Within ML-r²SCAN+rVV10, Mg2ZnCl6 (P-31m) is found to have an effective mass of electrons in the (001) plane of 0.45 m_0.

Ra4Zn3F14 (R-3) was studied in ML-r2SCAN meta-GGA, where its effective mass of electrons in the (001) plane equals 0.48 m_0.

Within ML-r2SCAN meta-GGA, PbV2O7 (P-31c) is found to have an effective mass of electrons in the (001) plane of 1.68 m_0.

Rb6HgS4 (P63mc) was studied in ML-r²SCAN+rVV10, where its effective mass of electrons in the (001) plane equals 0.40 m_0.

CsHf2CuAg4Se7 (I-42m) was studied in ML-r²SCAN+rVV10, where its effective mass of electrons in the (001) plane equals 0.38 m_0.

KInCl2 (P4/mmm) was studied in ML-r²SCAN+rVV10, where its effective mass of electrons in the (001) plane equals 0.33 m_0.

Within ML-r2SCAN meta-GGA, Na2SrTa2O7 (I4/mmm) is found to have an effective mass of electrons in the (001) plane of 0.29 m_0.

Within ML-r²SCAN+rVV10, CdAlAsS (R3m) is found to have an effective mass of electrons in the (001) plane of 0.161 m_0.

CsLi5Te3 (P42/mnm) was studied in ML-r²SCAN+rVV10, where its effective mass of electrons in the (001) plane equals 0.52 m_0.

K4Sc3US8 (R-3m) was studied in ML-r²SCAN+rVV10, where its effective mass of electrons in the (001) plane equals 0.58 m_0.

Ba2PuO2Se2 (I4/mmm) was studied in ML-r2SCAN meta-GGA, where its effective mass of electrons in the (001) plane equals 9.0 m_0.

LaZnAsO (P-3m1) was studied in ML-r2SCAN meta-GGA, where its effective mass of electrons in the (001) plane equals 0.253 m_0.

CoBr2 (P3121) was studied in ML-r2SCAN meta-GGA, where its effective mass of electrons in the (001) plane equals 18.0 m_0.

Within ML-r²SCAN+rVV10, AgBiP2S6 (P-31c) is found to have an effective mass of electrons in the (001) plane of 0.45 m_0.

Within ML-r2SCAN meta-GGA, Ca3GeTi2O9 (P-3m1) is found to have an effective mass of electrons in the (001) plane of 1.04 m_0.

Fr2Nb4O11 (P-421c) was studied in ML-r2SCAN meta-GGA, where its effective mass of electrons in the (001) plane equals 1.74 m_0.

KInCaCl6 (P312) was studied in ML-r²SCAN+rVV10, where its effective mass of electrons in the (001) plane equals 0.89 m_0.

KLiCaLaTiSe5 (I-4m2) was studied in ML-r2SCAN meta-GGA, where its effective mass of electrons in the (001) plane equals 2.39 m_0.

Li4GaRh3O8 (R-3m) was studied in ML-r2SCAN meta-GGA, where its effective mass of electrons in the (001) plane equals 0.87 m_0.

CsAsF6 (R-3) was studied in ML-r2SCAN meta-GGA, where its effective mass of electrons in the (001) plane equals 0.91 m_0.

Pr3Th6N11 (P4bm) was studied in ML-r2SCAN meta-GGA, where its effective mass of electrons in the (001) plane equals 0.60 m_0.

Sr2AuAs (R-3m) was studied in ML-r²SCAN+rVV10, where its effective mass of electrons in the (001) plane equals 0.265 m_0.

MgAs2O6 (P-31m) was studied in ML-r2SCAN meta-GGA, where its effective mass of electrons in the (001) plane equals 0.36 m_0.

Pu2O2S (P-3m1) was studied in ML-r2SCAN meta-GGA, where its effective mass of electrons in the (001) plane equals 5.0 m_0.

Rb2CaOs2O7 (I4/mmm) was studied in ML-r2SCAN meta-GGA, where its effective mass of electrons in the (001) plane equals 0.65 m_0.

CsLiSi2As2 (P3m1) was studied in ML-r²SCAN+rVV10, where its effective mass of electrons in the (001) plane equals 0.30 m_0.

Within ML-r2SCAN meta-GGA, Ba2CeTa2N6 (I4/mmm) is found to have an effective mass of electrons in the (001) plane of 2.43 m_0.

KMgZn2(BO3)2Br (P-31c) was studied in ML-r2SCAN meta-GGA, where its effective mass of electrons in the (001) plane equals 0.44 m_0.

Within ML-r2SCAN meta-GGA, Ac2AsH2Br (P-3m1) is found to have an effective mass of electrons in the (001) plane of 0.39 m_0.

MnZrCl6 (P-31c) was studied in ML-r²SCAN+U+rVV10, where its effective mass of electrons in the (001) plane equals 6.2 m_0.

CsRbSn2Sb2 (P3m1) was studied in ML-r²SCAN+rVV10, where its effective mass of electrons in the (001) plane equals 0.150 m_0.

KCs2ScAs2 (I4/m) was studied in ML-r2SCAN meta-GGA, where its effective mass of electrons in the (001) plane equals 1.20 m_0.